These calculated values have been blurred a little, so none is exact

When a substitutional Mg impurity at the Al site paired with a substitutional Ge impurity at the Al site in wurtzite aluminum nitride is calculated with approximate HSE06, the binding energy Eb (Ge_Al^{1-} + Mg_Al^{1-} → (Ge_Al-Mg_Al)^{2-}, energy released on pairing) is 0 eV.